Estimated by a model fitted to DFT

zinc-blende GaAs (F-43m), Cd on Ga's site next to Ga on As's site / surrogate HSE / binding energy (positive if they attract) (Cd_Ga(-1) + Ga_As(+1) → Cd_Ga–Ga_As(0)) 0.85 eV
α-Al2O3 (R-3c), Sb on Al's site next to W on Al's site / ML-estimated HSE / binding energy (positive if they attract) (Sb_Al(0) + W_Al(-1) → Sb_Al–W_Al(-1)) 1.06 eV
bixbyite In2O3 (Ia-3), Te–H defect pair (Te_O–H_i) / ML-predicted HSE (remark: shallow levels aren't counted) / transition level above valence band (+7/+5) 0.31 eV
HfZrO4 (Pc), F on O's site next to In on Hf's site, an ordered alloy / ML-HSE / binding energy (positive if they attract) (Fermi level at the conduction band's bottom) 0.7 eV